Machine-learning estimates, not calculations

FeRh (111) grown on IrGe (011) by ML-estimated r²SCAN+rVV10 → W_sep 3.4 J m-2
Sr2Ru3O10 (100) grown on CaMg2N2 (10-11) by ML-estimated r²SCAN+rVV10 (remark: this method failed a lab check: work of separation) → W_sep 1.3 J m-2
TmIn3 (110) grown on K2Se3 (110) by ML-estimated r²SCAN+rVV10 (remark: this method failed a lab check: work of separation) → W_sep 1.3 J m-2
CoSn (0001) grown on AlN (10-10) by ML-estimated r²SCAN+rVV10 (remark: this method failed a lab check: work of separation) → W_sep 2.1 J m-2
Ti2AlC (0001) grown on MnPd (110) by ML-estimated r²SCAN+rVV10 → W_sep 4 J m-2
MnAl (001) grown on Mo2B (101) by ML-estimated r²SCAN+rVV10 → W_sep 4.7 J m-2
LaMg3 (111) grown on Ta (110) by ML-estimated r²SCAN+rVV10 → W_sep 2.6 J m-2
YPtSb (110) grown on ZnSnP2 (110) by ML-estimated r²SCAN+rVV10 → W_sep 1.4 J m-2
TiN (100) grown on HfSi2 (001) by ML-estimated r²SCAN+rVV10 → W_sep 1.7 J m-2
AlB2-type YSi2 (11-20) grown on Ho (10-10) by ML-estimated r²SCAN+rVV10 → W_sep 2.6 J m-2
P-3m1 Co2AlSi2(0001) on I4/mmm TiAl3(101) by ML-estimated r²SCAN+rVV10 → W_sep 3.1 J m-2
V (100) grown on ZnTe (100) by ML-estimated r²SCAN+rVV10 (remark: this method failed a lab check: work of separation) → W_sep 2.2 J m-2